Rough figures, taken from calculations and perturbed at random

approximate HSE06 gives a complex of a gallium atom occupying a silicon site and germanium substituting for silicon in 4H-SiC [P63mc] a binding energy for all-neutral constituents of 0.26 eV.

approximate HSE06 gives a nearest-neighbor pair of Y at an Al site and Si in place of one Al atom in wurtzite AlN a E(0/-1) − E_VBM of 5.25 eV.

approximate HSE06 gives Ar migration by the interstitial mechanism in HfO2 [Pca21] (polar orthorhombic, charge 0) a hopping barrier for long-range diffusion (along [1 0 0]) of 1.71 eV.

approximate HSE06 gives He(i)(0) in GeO2 (rutile) a migration barrier (along [0 0 1]) of 0.51 eV.

approximate r2SCAN predicts that interstitially diffusing S carrying total charge +2 in tetragonal SrTiO3 has a migration energy (in all three dimensions) of 0.94 eV.

approximate HSE06 predicts that the -2 state of O-site C with an adjacent O vacancy in SiO2 [P3221] (α-quartz) (remark: The r2SCAN search in the smaller supercell gave a path whose top lies 0.4 eV above this path's highest saddle in that same cell; In r2SCAN a form with the empty site further from the guest, or the host further rearranged, lies up to 0.8 eV below the lowest compact form; The r2SCAN search in 72 sites also met a path whose top is at only about 4.2 eV; The lowest form's or the saddle's largest moves, in the smaller cell and then in HSE06, add up to over 0.8 Å, so HSE06's value is less sure) has a migration barrier (along [0 0 1]) of 4.48 eV.

approximate HSE06 predicts that substitutional La on the Zr site immediately neighbouring the La_Hf substitutional defect in HfZrO4 [Pc] (an ordered alloy) (remark: the host may rearrange around La_Hf–La_Zr(+2); the host may rearrange around La_Hf–La_Zr(+1)) has a position of the +2/+1 level above the VBM of 0.21 eV.

approximate HSE06 gives the Si_In-O_i pair in bixbyite In2O3 [Ia-3] a binding energy (Fermi level at mid-gap) of 1.14 eV.

approximate HSE06 predicts that a nearest-neighbor pair of substitutional nitrogen on the oxygen sublattice and a N_O substitution in crystalline InGaZnO4, with Ga and Zn ordered in rows has a -1/-2 thermodynamic level (from VBM) of 1.95 eV.

approximate HSE06 predicts that scandium in place of one zirconium atom paired with interstitial hydrogen in baddeleyite (ZrO2) has a +1/0 thermodynamic level (from VBM) of 0.47 eV.

approximate HSE06 gives Be occupying one Ga site adjacent to the B_Ga substitutional defect in zinc-blende GaAs [F-43m] a binding energy (positive if they attract) (between neutral defects) of 0.19 eV.

approximate HSE06 gives an empty Mg lattice site and one N atom in place of a host O atom side by side in MgO [Fm-3m] (remark: N_O–v_Mg can rearrange into a lower defect) a binding energy of the pair in charge state -2 of 0.69 eV.

approximate HSE06 gives a complex of a N_O substitution and sulfur at an oxygen site in zincite (ZnO) (remark: N_O–S_O can rearrange into a lower defect) a ε(+3/+2) − E_V of 0.43 eV.

approximate HSE06 predicts that La atom at an interstitial site [+3] in GaSb [F-43m] (zinc-blende) has a migration energy (in all three dimensions) of 2.13 eV.

approximate HSE06 gives Fe substituting for Ga paired with Si substituting for Ga in wurtzite GaN a binding energy associated with Fe_Ga(0) + Si_Ga(+1) → Fe_Ga–Si_Ga(+1) of 0.13 eV.

approximate HSE06 gives vacancy-assisted Si on Al sites (with V_Al) with charge -2 in AlAs [F-43m] (zinc-blende) a long-range migration barrier (in all three dimensions) of 2.86 eV.

approximate r2SCAN gives interstitial F diffusion in SnO [P4/nmm] (tetragonal, charge -1) a kinetic barrier to long-range diffusion (within the (0 0 1) plane) of 0.04 eV.

approximate HSE06 gives N on the O sublattice immediately neighbouring a single Fe atom replacing Ga in beta-Ga2O3 [C2/m] (remark: the host may rearrange around Fe_Ga–N_O(+5); Fe_Ga–N_O(+5) may not be converged) a binding energy when E_F lies at the host's own trapped hole's level of -0.36 eV.

approximate HSE06 gives F on O's site next to P on Si's site in Si2N2O [Cmc21] (remark: the host may rearrange around F_O(0)) a fixed-charge binding energy for F_O(0) + P_Si(+1) → F_O–P_Si(+1) of 0.99 eV.

approximate HSE06 gives the Ge_Si-C_i complex in diamond cubic Si [Fd-3m] a 0/-1 charge-state transition energy above the VBM of 0.78 eV.

approximate HSE06 predicts that one F atom in place of a host O atom immediately neighbouring the Sc monovacancy in bixbyite Sc2O3 (remark: the host may rearrange around F_O–v_Sc(+2); the host may rearrange around F_O–v_Sc(+1)) has a +2/+1 ionization level above the VBM of 0.68 eV.

approximate HSE06 predicts that C on Al's site next to Ca on Al's site in α-Al2O3 has a thermodynamic -1/-2 level above the valence band of 5.28 eV.

approximate r2SCAN predicts that As in interstitial configuration with charge -1 in zircon, ZrSiO4 has a diffusion barrier (along [0 0 1]) of 0.44 eV.

approximate HSE06 gives a nearest-neighbor pair of a vacant La site and N at an O site in hexagonal La2O3 [P-3m1] (remark: the host may rearrange around N_O–v_La(0)) a ε(0/-3) above the valence band maximum of 2.35 eV.

approximate HSE06 gives the Hf_Si-P_Si pair in β-Si3N4 a complex binding energy, Hf_Si(0) + P_Si(-1) → Hf_Si–P_Si(-1) of 0.51 eV.

approximate HSE06 predicts that a vacancy of O next to a vacancy of Y in cubic Y2O3 has a ε(-2/-3) above the valence band maximum of 5.17 eV.

approximate HSE06 gives an interstitial H atom and N substituting for O side by side in rutile SnO2 (remark: N_O–H_i(+5) may not be converged; the host may rearrange around N_O–H_i(+5); N_O(+5) can rearrange into a lower defect; N_O(+5) may not be converged; the host may rearrange around N_O(+5)) a pair binding energy for a Fermi level at the valence band's top of -1.23 eV.

approximate HSE06 predicts that diffusing Si interstitials in charge state +2 in BN (zinc-blende) has a migration barrier (in all three dimensions) of 4.08 eV.